Properties predicted by machine learning for possibly hypothetical materials:

1. IrCd2Cs4Cl4F8 in I4/mmm: ML-r2SCAN shifted to the HSE06 gap RI at 589 nm 1.70
2. ordered Na$_2$Rb$_{0.5}$K$_{0.5}$Sb in P$\bar{6}$m2, no. 187: ML-r2SCAN+rVV10 shifted to the HSE06 gap RI at 589 nm 3.31
3. Na$_2$LiMnF$_5$ in Ima2, no. 46: ML-r2SCAN+U shifted to the HSE06 gap RI at 589 nm 1.41
4. La2MnScS6 in P21/c: ML-r2SCAN shifted to the HSE06 gap RI at 589 nm 3.05
5. Li4CrSnH11 in P-1: ML-r2SCAN shifted to the HSE06 gap RI at 589 nm 1.97
6. NiSbO(PO$_4$) in P2$_1$/c, no. 14: ML-r2SCAN+U shifted to the HSE06 gap RI at 589 nm 1.94
7. Mg$_9$TaNb$_2$N$_9$Cl$_6$ in P2$_1$, no. 4: ML-r2SCAN shifted to the HSE06 gap RI at 589 nm 2.18
8. GdOI in Pmmn, no. 59: ML-r2SCAN+rVV10 shifted to the HSE06 gap RI at 589 nm 2.08